ML-r2SCAN+rVV10 predicts that monoclinic Ga2In2ZnP4Te (Cm) has a G of 38 GPa.

ML-r2SCAN+rVV10 predicts that orthorhombic As2W5Se4S6O3 (Cmc2_1) has a G of 25 GPa.

ML-HSE06 + SOC gives the junction between Ge0.09375Si0.90625 and Ge0.5625Si0.4375, pseudomorphic on Ge(001) (remark: this method failed a lab check) a conduction-band offset (Si0.4375Ge0.5625 minus Si0.90625Ge0.09375) of 0.4 eV.

ML-HSE06, on the structure from r2SCAN gives orthorhombic Gd2MgO4 (Pnma) an optical permittivity ε_opt of 3.5.